Estimated by a model fitted to DFT

With ML-estimated HSE06, we obtain for C migration by the vacancy mechanism in GaAs (F-43m) (zinc-blende, on As's site, paired with a vacancy of As, charge +2) a rate-limiting migration barrier of 2.3 eV.

With estimated r2SCAN, we obtain for vacancy-assisted P on O sites (with V_O) in charge state +1 in polar orthorhombic HfO2 a migration enthalpy of 1.73 eV.

With ML-estimated r2SCAN, we obtain for vacancy-mediated Ga diffusion in Au (Fm-3m) (fcc, on Au's site, paired with a vacancy of Au) a long-range migration barrier of 0.47 eV.

Calculations on Mn on the C site paired with a C vacancy, q = 0 in SiC (P63mc) (4H) with ML-estimated HSE06 yield a long-range migration barrier of 4.67 eV.